Rough figures, taken from calculations and perturbed at random.

If you need the migration barrier ΔEm in all three dimensions (upper limit) for interstitial Sb (Sb_i) diffusion in ZrO2 (P21/c, monoclinic, 5+ charge state) (remark: r2SCAN's barrier changed by -0.31 eV from the smaller supercell to the larger, so it may not be converged in the cell's size), approximate r²SCAN gives about 3.1 eV.
If you need the ΔEc (Al0.125Ga0.875As0.1875Sb0.8125 relative to CdS0.8125Te0.1875) for the CdSTe (Te content 18.75%)/Al0.125Ga0.875As0.1875Sb0.8125 interface, coherently strained to (110)-oriented In0.75Ga0.25As (remark: this method failed a lab check: barrier for electrons), approximate HSE06+SOC gives 0.70 eV.
The short answer is that the approximate r2SCAN (VASP, relaxed, spin orbit: False) segregation energy ΔE_seg vs. bulk for a-Hf0.50Si0.50/Si (contact sample 3, dopant: B_Si, plane 3, site 1, NN: 4 Si) is -0.81 eV.
Approximate dielectric-dependent hybrid+SOC ΔEc (BaZr0.5Hf0.5O3 relative to PbSnO3) for PbSnO3/BaZr0.5Hf0.5O3 on BaZr0.5Hf0.5O3(001) (remark: this method failed a lab check: barrier for electrons): about 1.81 eV.
Approximate r2SCAN+rVV10 puts the work of separation W_sep for the interface between TiN(001) and LaOCl(001) (matlockite type) (remark: this method failed a lab check: a work of adhesion's change between two substrates) at 0.03 J/m^2.
For the ΔEc (Mo0.5W0.5Se2 relative to PtSe2) for Mo0.5W0.5Se2/PtSe2 bilayer, the approximate r2SCAN+rVV10 with HSE06 band edges value is about 0.1 eV.
The migration barrier for 3D percolation for interstitial Si (Si_i) diffusion in Cu2O (Pn-3m, cuprite, neutral charge state) (remark: The search reached its limit of time before it had tried every likely hop, so a lower path is likelier than usual; The lowest form's or the saddle's largest moves, in the smaller cell and then in HSE06, add up to over 0.8 Å, so HSE06's value is less sure), according to approximate r²SCAN, is 2.56 eV.
Next is a substitutional Ga impurity (Ge or Si site) at the Si0.5Ge0.5-on-Si(110) interface (impurity sheet density 1.19×10¹⁴ cm⁻²) (remark: the alloy is an ordered stand-in), where approximate r²SCAN puts the total energy with the impurity replacing Si in the first atomic layer of Si0.5Ge0.5 minus that with it at the main interface site at 0.05 eV.
Method: approximate HSE06; property: energy barrier for migration within the (0 0 1) plane; structure: Cr migration by the interstitial mechanism in AlN (P63mc, wurtzite, charge 0) (remark: At the highest saddle the closed shell isn't the lowest electronic state; If the spin changes on the way, to 4 unpaired electrons, the barrier in r2SCAN could be as low as 1.31 eV; If the spin changes on the way, to 4 unpaired electrons, the barrier in HSE06 could be as low as 1.23 eV; If the spin changes on the way, to 2 unpaired electrons, the barrier in r2SCAN in the smaller cell could be as low as 1.58 eV); value: about 2.44 eV.
Evaluating the trap level Et − Ev (2+/+) for the C-Y pair (C_O–Y_Zr) in ordered Hf0.5Zr0.5O2 (Pc, ordered alloy) with approximate PBE0 gives 3.61 eV.
Approximate r²SCAN change in the band discontinuities (GaAs minus germanium) for Pb in place of Ge at the interface of GaAs on Ge(110) (1.46×10¹⁴ per cm²): about 0.07 eV.
